Estimated by a model fitted to DFT

surrogate HSE06 run on diamond-cubic Ge in Fd-3m, As_Ge substitution next to Re in place of one Ge atom finished: binding energy associated with As_Ge(+1) + Re_Ge(0) → As_Ge–Re_Ge(+1) = 0.41 eV
ML-HSE06 run on 3C-SiC, Mg on the C site beside a Be_Si substitution finished: fixed-charge binding energy (q = -1) = 2.6 eV
ML-estimated HSE06 run on CuAu-I ordered InGaAs2, Mo atom occupying a Ga site beside Fe at an In site, an ordered alloy finished: E_B (neutral) = 0.42 eV
ML-estimated HSE06 run on 2H-WSe2, nearest-neighbor pair of antimony substituting for tungsten and an oxygen atom occupying a selenium site finished: binding energy (positive if they attract) (Fermi level at mid-gap) = 0.21 eV